amorphous Si$_{0.86}$Y$_{0.14}$O$_{0.51}$N$_{0.947}$; ML-r2SCAN+rVV10 (remark: a learned potential made the glass); gravimetric density: 3.3 g/cc
amorphous Co$_{85}$Ga$_2$P$_{13}$; ML-DFT (r2SCAN) (remark: a learned potential made the glass); gravimetric density: 8.4 g/cc
amorphous Hf$_{0.91}$La$_{0.09}$O$_{1.19}$N$_{0.51}$; ML-r2SCAN+rVV10 (remark: a learned potential made the glass); gravimetric density: 9.5 g/cc
amorphous Ge$_{0.58}$B$_{0.42}$O$_{0.84}$N$_{0.633}$; ML-r2SCAN+rVV10 (remark: a learned potential made the glass); gravimetric density: 3.5 g/cc
amorphous Co$_{53}$W$_6$B$_{41}$; ML-DFT (r2SCAN) (remark: a learned potential made the glass); gravimetric density: 8.8 g/cc
amorphous (ZrO$_2$)$_{0.5}$(BaO)$_{0.48}$(La$_2$O$_3$)$_{0.02}$; ML-r2SCAN+rVV10 (remark: a learned potential made the glass); gravimetric density: 5.3 g/cc
amorphous La76Zr24 oxide; ML-r2SCAN+rVV10 (remark: a learned potential made the glass); gravimetric density: 6.1 g/cc
amorphous (La$_2$O$_3$)$_{0.393}$(HfO$_2$)$_{0.311}$(ZrO$_2$)$_{0.207}$(Sc$_2$O$_3$)$_{0.089}$; ML-r2SCAN+rVV10 (remark: a learned potential made the glass); gravimetric density: 6.6 g/cc